All results below come from a machine-learned surrogate that estimates what the named method would give; none is a calculation or measurement. Some random noise has been added.

System: the Ga(010)/BeO(11-20) (wurtzite structure) boundary decorated with an amount of H equivalent to 1.50 ML (remark: not checked against measurements); functional: ML-estimated r2SCAN; relaxed work of separation: 0.2 J/m2.
For the work of adhesion (energy per area to part the interface into relaxed surfaces, leaving the impurity where the energy is lower) of Ag(111) deposited over C at 1/3 monolayer coverage on pseudobrookite-type Ta3N5(110) (remark: this method failed its lab check), ML-estimated r2SCAN+rVV10 yields 1.1 J/m2.
Estimated relaxed separation energy per unit area for Sr-ended SrMoO3(001) (cubic perovskite structure) covered first with H impurities at 4.8e14 cm⁻² and then with Sb(0001) (remark: this method has passed no lab check, and failed one on pairs that react) (ML-estimated r2SCAN+rVV10): 0.7 J/m².
Property: film-substrate work of separation (including relaxation, with the impurity remaining on the surface where it is more stable); system: the TiN(001)/Si-ended V3Si(111) (A15 structure) interface after the addition of 7.1e14 atoms/cm² of O (remark: not checked against measurements); ML-estimated r2SCAN value: 0.9 J/m².
For the interface between Rh(111) and IrO2(110) (rutile structure) containing 1.7 atoms of C per square nanometre (remark: not checked against measurements), ML-estimated r2SCAN gives the relaxed work of separation (impurity left on the energetically preferred surface) as about 1.9 J/m².
Density functional theory with ML-estimated r2SCAN puts the work of separation (relaxed separated slabs minus the joined interface, per unit area, with the impurity on its preferred side) for a layer of Al(111) on a substrate of MgF2(110) (rutile structure) with O impurities at 3.8e14 cm⁻² sandwiched between them (remark: not checked against measurements) at 0.32 J/m2.
For a system consisting of Sb(0001) on wurtzite-type ZnO(10-10) with 3.0 atoms of F per square nanometre trapped beneath the film (remark: not checked against measurements), the ML-estimated r2SCAN relaxed interfacial work of separation is 0.35 J/m².
